Values estimated by a neural network (not first-principles results):

Formula, Method, Remark, Modulus of elasticity [GPa]
amorphous Sb0.48Te0.07Se0.43S0.02, ML-r2SCAN+rVV10, a learned potential made the glass, 20.9
"amorphous titanium lead oxynitride (Pb/(Ti+Pb) = 0.48, N/(N+O) = 0.36)", ML-r2SCAN+rVV10, a learned potential made the glass, 73
amorphous Si57Fe35Al8 oxynitride with 23% N, ML-r2SCAN+rVV10, a learned potential made the glass, 103
amorphous In86Si8Sn4W2 oxide, ML-r2SCAN+rVV10, a learned potential made the glass, 104